Machine-learning estimates for known or invented materials (not first-principles results).

Compound & Space group & Case & Functional & Remark & Result \\
\hline
Mn3 O8 Zn2 & No. 31 & - & ML-r2SCAN+U, with HSE06's ε∞ & - & static permittivity 14 \\
Sn2Lu2O7 on SiGe3 & - & - & ML-r2SCAN with hybrid band edges & a learned potential made the glass; this method failed a lab check & electron barrier 0.4 eV \\
Ba2 Ca1 O8 P2 & No. 12 & - & ML-r²SCAN & - & bulk modulus 73 GPa \\
Al2 Ca3 Cu2 O5 S2(001) surface & No. 139 & from the bulk band edges & ML-r²SCAN & - & ionization potential 5.0 eV \\
ZnAl6GeP8 & Cm & - & ML-r2SCAN and r2SCAN+rVV10 & - & static permittivity 10 \\
Ca2 Cu1 Ge4 Os3 & No. 115 & - & ML-r²SCAN & - & plasma frequency 3.5 eV \\
Ti3AlC2–Si(110) interface, with interfacial O & - & - & ML-r²SCAN & - & interface energy -2.1 J/m² \\
bismuth tantalate(114) surface & No. 141 & - & an ML model of the study of adsorption in HSE06 (starting from r2SCAN's structures) & - & adsorption energy of HCOO by HSE06 0.5 eV \\
HfZn2–InGaP2(001) interface & - & - & ML-r2SCAN with HSE06 band edges & this method failed a lab check & electron barrier 0.7 eV \\
C5 Ca4 La6 Pt10 Si10 & No. 160 & - & ML-r²SCAN & - & shear modulus 50 GPa \\
Pb1 S4 Zn3 & No. 174 & Pb and S on each other's sites, charge: 0 & ML-r2SCAN+rVV10 & - & energy to exchange two nearby atoms 4.8 eV \\
calcium metagermanate & No. 2 & germanium-site iron (FeGe) & ML-HSE06 & further charges may be stable & transition level above valence band (0/-1) 2.2 eV \\
orthorhombic Ag2GeS3(100)/tetragonal PrOBr(001) & - & - & ML-r2SCAN+rVV10 & this method failed a lab check & work of separation 0.2 J/m² \\
cubic Ar(110)/tetragonal SnO2(110) & - & - & ML-r2SCAN+rVV10 & this method failed a lab check & work of separation 0.2 J/m² \\
FePMn4 & P3121 & neutral Mn vacancy, Mn-rich & ML-r²SCAN & - & defect formation energy 0.9 eV \\
V(110)–orthorhombic perovskite-type LaInO3(001) interface & - & - & ML-r2SCAN+rVV10 & this method failed a lab check & work of separation 3.7 J/m² \\